# ML estimates for materials that may not exist

When Y3La2TaS6 (C2/m) is calculated with ML-DFT-HSE06, the estimated E$_g$ is 0.00 eV.
We ran ML-PBE0 on La2VAsO7 (P21/m) (remark: without LO-TO splitting) and found that its ω$_{max}$(Γ) is 908 cm-1.
We ran ML-DFT-HSE06 on calcium nickel arsenide (Ca$_2$Ni$_6$As$_5$) (I4/mmm, No. 139) and found that its estimated E$_g$ is 0.00 eV.
We ran ML-r²SCAN+rVV10 with HSE06 band edges on TaN(110)/ML BiOBr (remark: this method failed a lab check) and found that its Schottky barrier height for electrons is -0.52 eV.
We ran ML-DFT-r2SCAN on a neutral nitrogen monovacancy (V$_{\mathrm{N}}$) in magnesium scandium nitride (Mg$_6$Sc$_5$N$_9$) (P$\bar{3}$m1, No. 164) (N-rich conditions) and found that its E$_f$ is 2.97 eV.
We ran ML-DFT-r2SCAN on the Zn-Ir-Au compound Zn$_{13}$Ir$_9$Au$_4$ (P4/mmm, No. 123) and found that its compression modulus is 190 GPa.
We ran ML-DFT-r2SCAN on a-HfO$_2$ with an Ag$_3$Y metal gate (remark: a learned potential made the glass) and found that its unrelaxed W$_{sep}$ is 2.30 J/m^2.
We ran ML-DFT-r2SCAN on amorphous Ni70Zr20Cu10 (remark: a learned potential made the glass) and found that its formation energy per atom is -0.20 eV per atom.
When an a-B$_{0.8}$Hf$_{0.2}$O$_{1.6}$/ML MoS$_2$ gate stack is calculated with ML-r²SCAN with hybrid band edges (remark: a learned potential made the glass; this method failed a lab check), the conduction band offset (CBO, barrier for electrons) is 3.09 eV.
When the Pnma YF$_3$(010)/P2$_1$/c As$_2$Se$_3$(010) heterointerface is calculated with ML-r²SCAN+rVV10 with HSE06 band edges, the VBO (YF$_3$ − As$_2$Se$_3$) is -5.03 eV.
We ran ML-DFT-r2SCAN on CuSc on amorphous ZrO2 (remark: a learned potential made the glass) and found that its unrelaxed W$_{sep}$ is 4.21 J/m^2.
When calcium actinium lead oxide (CaAc$_4$PbO$_8$) (Fddd, No. 70) is calculated with ML-PBE0, the ε(0) is 27.0.